Estimates, from a fitted model

Columns: ML-estimated formation energy [eV/atom]; ML-estimated volume per atom [Å³]; ML-estimated linear coefficient of thermal expansion [10⁻⁶/K]; ML-estimated highest phonon frequency [cm-1]
Fe0.01Cr1.99O3 is -2.35 9.61 7.3 672
orthorhombic Cu1 Na2 O2 [Immm, No. 71] is -1.35 12.73 21.2 603
NdS3 is -1.59 21.8 13.4 453
cubic Mg1 Zn1 [Pm-3m, No. 221] is -0.12 17.87 24.3 249
HfSi0.8Co2.2 is -0.65 13.21 9.4 384
Ce1 Hf2 O6 is -3.77 12.53 6.2 740
calcium arsenide is -1.28 28.2 16.1 243
B2 Si1 is -0.11 10.43 5.3 958
RbIBr2 is -1.12 37.8 49.7 189
EuCoSi3 is -0.58 16.47 12.1 406
F2 Hf1 is -3.06 12.95 10.9 447
cubic In2 Zn11 [Pm-3, No. 200] is -0.03 16.65 24.2 211
As3 O10 Rh1 Tl2 is -1.28 15.17 13.8 936
N7 O5 is 0.26 13.55 35.7 2114
Sn3Au2 is -0.15 23.3 16.3 152
Ba0.92Sr0.08Se is -2.32 35.2 14.7 141
Ce3P4Br3O13 is -2.97 15.53 11.8 1117
MnCrH2S5 is -0.56 17.37 15.5 1464
Ge1 O3 Sn1 is -1.74 15.04 13.2 720
In2 Mn1 Nd2 Ni1 O8 is -2.51 12.74 9.6 666
Ag9 Nd1 Sb4 is -0.18 21.0 19.7 174
La1 S12 Tl4 Y3 is -1.32 25.4 13.0 386
La3As2 is -1.39 28.8 12.3 180
Br2 H2 Mg1 O1 is -1.49 17.50 27.5 2175
Bi2 Mg7 is -0.20 25.3 21.1 223
Na2S3 is -0.84 22.4 31.6 473
Co2MoGe is -0.21 12.47 10.3 231
Cl1 F2 K1 O2 is -1.07 16.98 52.0 917
Al11 Eu3 is -0.33 21.6 17.2 327
orthorhombic Ce1 S3 Sr1 [Pnma, No. 62] is -2.28 25.9 11.7 336
B1 Br6 C2 Mn4 Y1 is -0.91 21.9 17.4 1027
As1 Tl1 is 0.00 28.5 7.9 175